- rhombohedral Ti2O3 (#167), O–Ti antisite pair, charge: 0: ML-r²SCAN energy to exchange two nearby atoms 9.18 eV